Estimates from a network trained on simulations for known or invented materials (not first-principles results).

crystal; symmetry; system; method; remark; result
Sr2Zn3InAsN6; I4/mmm; interstitial H (H_{i}); ML-r2SCAN with HSE06 band edges; further charges may be stable; transition level above valence band (+1/0) 1.45 eV
monolayer α-In2Se3 (tetrahedral In down) on Pd(100); -; -; ML-r2SCAN+rVV10; -; unrelaxed work of separation 1.85 J/m²
Ge; Fm-3m; dilute Ga solute; ML-DFT (r2SCAN); -; heat of solution from its element 0.27 eV
amorphous W58P12Si21B9; -; -; ML-DFT (r2SCAN); a learned potential made the glass; formation energy 0.09 eV/atom
AlGaAs (Al fraction 0.1875)/SiGe (Ge fraction 0.34375) heterostructure, (001) orientation, at the in-plane lattice constant of Si0.9375Ge0.0625; -; -; ML-HSE06 + spin-orbit coupling; this method failed a lab check; hole barrier from the first layer into the second 0.04 eV
KLiNpTe3; P21/m; -; ML-r2SCAN+rVV10; -; mean electron mass 9.8 electron masses
Sc6Ga3Ag2Pd3; Fd-3m; -; ML-DFT (r2SCAN); -; shear modulus 43.1 GPa
GaAsSb (Sb fraction 0.5)/Hg0.0625Zn0.25Cd0.6875S0.0625Se0.9375 heterostructure, (001) orientation, at the in-plane lattice constant of AlSb; -; -; ML-HSE06 + spin-orbit coupling; this method failed a lab check; hole barrier from the first layer into the second 1.14 eV
AlN; F-43m; Fe atom occupying an Al lattice site (FeAl); ML-hybrid DFT (HSE06); further charges may be stable; transition level above valence band (+1/0) 0.67 eV
AsS2; C2/m; -; ML-r2SCAN+D4; -; predicted band gap 1.14 eV
HfN(100)/1L WSSe (S side down); -; -; ML-r2SCAN+rVV10; -; unrelaxed work of separation 1.42 J/m²
RhPt6Sn; P4/mmm; -; ML-DFT (r2SCAN); -; predicted band gap 0.00 eV
crystalline Ta3VC4/a-HfO2 interface, with 2 interfacial O atoms per nm²; -; -; ML-DFT (r2SCAN); "a learned potential made the glass; this method failed a lab check"; effective work function 4.79 eV
BiFe3O6; Pm; -; ML-r2SCAN+U; -; hole mass 2.29 m_e
Mn3CuO (130) surface; Cmcm; -; ML-DFT (r2SCAN); -; work function 3.89 eV
Ag5GaAu; P4/mmm; -; ML-DFT (r2SCAN); -; plasma frequency 7.38 eV
Fm-3m YSb(100) on Fd-3m ZnAl2O4(110); -; -; ML-r2SCAN+rVV10 with HSE06 band edges; this method failed a lab check; electron barrier 2.01 eV
Ca10Pt7Ge3; P63/mcm; -; ML-DFT (r2SCAN); -; bulk modulus 63 GPa
Y2Mn8Fe18GeRh; P3m1; -; ML-DFT (r2SCAN); -; plasma frequency 2.07 eV
Sr2InSbO6; P21/c; Sb and In on each other's sites, charge: 0; ML-DFT (r2SCAN); -; energy to exchange two nearby atoms 0.91 eV
Zr6Ta5C10O2; P-3m1; -; ML-DFT (r2SCAN); -; resistivity at 300 K 61 μΩ cm
amorphous Ge71Hf20Ca9 oxynitride with 58% N; -; -; ML-r2SCAN with HSE06's shift; "a learned potential made the glass; this method failed a lab check"; predicted Tauc gap 3.33 eV
Sc8Ni2Ru; P1; -; ML-DFT (r2SCAN); -; energy of formation -0.29 eV per atom
Er4Te9PdPt2Au8; C2/m; -; ML-r2SCAN+rVV10; 4f levels left out; predicted band gap 0.00 eV